Output of a DFT surrogate for possibly hypothetical materials

We ran ML-r2SCAN on a-(SiO$_2$)$_{0.632}$(La$_2$O$_3$)$_{0.149}$(SrO)$_{0.218}$ (remark: a learned potential made the glass) and found that its estimated energy gap including band tails is 4.48 eV.
When a-(SiO$_2$)$_{0.71}$(MgO)$_{0.2}$(HfO$_2$)$_{0.09}$ is calculated with ML-r2SCAN (remark: a learned potential made the glass), the estimated energy gap including band tails is 4.46 eV.
We ran ML-HSE06 on a-(MgO)$_{0.558}$(SiO$_2$)$_{0.295}$(Al$_2$O$_3$)$_{0.053}$(TiO$_2$)$_{0.095}$ (remark: a learned potential made the glass) and found that its estimated energy gap including band tails is 4.75 eV.
When a-(SiO$_2$)$_{0.829}$(TiO$_2$)$_{0.135}$(Ta$_2$O$_5$)$_{0.036}$ is calculated with ML-HSE06 (remark: a learned potential made the glass), the estimated energy gap including band tails is 5.19 eV.
We ran ML-r2SCAN+D3 on amorphous As21Sb23Ga56 (remark: a learned potential made the glass) and found that its estimated band gap (tail states excluded) is 1.42 eV.
We ran ML-HSE06 on a-Si$_{0.44}$Mg$_{0.44}$Sr$_{0.12}$O$_{1.047}$N$_{0.262}$ (remark: a learned potential made the glass) and found that its estimated energy gap including band tails is 4.20 eV.
We ran ML-HSE06 on a-(Y$_2$O$_3$)$_{0.379}$(SiO$_2$)$_{0.455}$(TiO$_2$)$_{0.166}$ (remark: a learned potential made the glass) and found that its estimated energy gap including band tails is 4.76 eV.
We ran ML-r2SCAN on a-(SiO$_2$)$_{0.56}$(SrO)$_{0.44}$ (remark: a learned potential made the glass) and found that its estimated energy gap including band tails is 4.28 eV.
When amorphous Sb22Ge10S68 is calculated with ML-HSE06 (remark: a learned potential made the glass), the estimated band gap (tail states excluded) is 2.47 eV.
When a-Si$_6$As$_{19}$Te$_{75}$ (at.%) is calculated with ML-HSE06 (remark: a learned potential made the glass), the estimated band gap (tail states excluded) is 1.30 eV.
We ran ML-HSE06 on a-Ge$_4$As$_8$S$_{88}$ (at.%) (remark: a learned potential made the glass) and found that its estimated band gap (tail states excluded) is 3.14 eV.
We ran ML-r2SCAN on amorphous As88Al12 oxide (remark: a learned potential made the glass) and found that its estimated energy gap including band tails is 3.32 eV.
We ran ML-HSE06 on a-Si–La–Al–O–N (18.8 at.% Si, 11.2 at.% La, 7.5 at.% Al, 56.2 at.% O and 6.2 at.% N) (remark: a learned potential made the glass) and found that its estimated energy gap including band tails is 4.87 eV.
We ran ML-r2SCAN on amorphous Al38Y30Si18Ti14 oxide (remark: a learned potential made the glass) and found that its estimated energy gap including band tails is 3.46 eV.
We ran ML-r2SCAN on amorphous Si89Ta11 oxynitride with 23% N (remark: a learned potential made the glass) and found that its estimated energy gap including band tails is 2.63 eV.
We ran ML-r2SCAN on a-Ge$_{0.54}$Mg$_{0.29}$La$_{0.17}$O$_{1.142}$N$_{0.322}$ (remark: a learned potential made the glass) and found that its estimated energy gap including band tails is 2.98 eV.
When a-Mg$_{0.47}$Sc$_{0.33}$Al$_{0.2}$O$_{0.843}$N$_{0.281}$ is calculated with ML-HSE06 (remark: a learned potential made the glass), the estimated energy gap including band tails is 3.63 eV.
When a-As$_{15}$Te$_{70}$Se$_{15}$ (at.%) is calculated with ML-r2SCAN+D3 (remark: a learned potential made the glass), the estimated band gap (tail states excluded) is 0.95 eV.
We ran ML-HSE06 on a-Si$_{0.68}$La$_{0.25}$Sc$_{0.07}$O$_{1.293}$N$_{0.365}$ (remark: a learned potential made the glass) and found that its estimated energy gap including band tails is 4.59 eV.
We ran ML-r2SCAN+D3 on a-Ge$_{16}$Si$_{11}$Se$_{21}$S$_{52}$ (at.%) (remark: a learned potential made the glass) and found that its estimated band gap (tail states excluded) is 2.28 eV.
When a-(SiO$_2$)$_{0.71}$(Y$_2$O$_3$)$_{0.2}$(La$_2$O$_3$)$_{0.09}$ is calculated with ML-HSE06 (remark: a learned potential made the glass), the estimated energy gap including band tails is 5.78 eV.
We ran ML-HSE06 on a-Ge$_{18}$As$_{30}$Te$_{47}$Se$_5$ (at.%) (remark: a learned potential made the glass) and found that its estimated band gap (tail states excluded) is 1.42 eV.
When a-As$_{22}$Se$_{35}$S$_{43}$ (at.%) is calculated with ML-HSE06 (remark: a learned potential made the glass), the estimated band gap (tail states excluded) is 2.48 eV.
We ran ML-HSE06 on a-Ta$_{0.72}$Si$_{0.28}$O$_{1.518}$N$_{0.561}$ (remark: a learned potential made the glass) and found that its estimated energy gap including band tails is 3.36 eV.
When amorphous Si8As22Se59S11 is calculated with ML-HSE06 (remark: a learned potential made the glass), the estimated band gap (tail states excluded) is 2.42 eV.
We ran ML-HSE06 on a-Sb$_{13}$Te$_{87}$ (at.%) (remark: a learned potential made the glass) and found that its estimated band gap (tail states excluded) is 1.05 eV.
We ran ML-r2SCAN on amorphous Sb67Sc33 oxynitride with 17% N (remark: a learned potential made the glass) and found that its estimated energy gap including band tails is 2.42 eV.
We ran ML-r2SCAN on a-(MgO)$_{0.573}$(SiO$_2$)$_{0.333}$(Al$_2$O$_3$)$_{0.042}$(TiO$_2$)$_{0.052}$ (remark: a learned potential made the glass) and found that its estimated energy gap including band tails is 3.61 eV.
When amorphous Si37S63 is calculated with ML-r2SCAN+D3 (remark: a learned potential made the glass), the estimated band gap (tail states excluded) is 2.98 eV.
When amorphous Ge18Sb7Te53S22 is calculated with ML-r2SCAN+D3 (remark: a learned potential made the glass), the estimated band gap (tail states excluded) is 1.15 eV.
When amorphous Ge11Si10Se59S20 is calculated with ML-HSE06 (remark: a learned potential made the glass), the estimated band gap (tail states excluded) is 2.60 eV.
We ran ML-HSE06 on a-Si$_{0.55}$Sc$_{0.29}$Ta$_{0.16}$O$_{0.968}$N$_{0.645}$ (remark: a learned potential made the glass) and found that its estimated energy gap including band tails is 3.76 eV.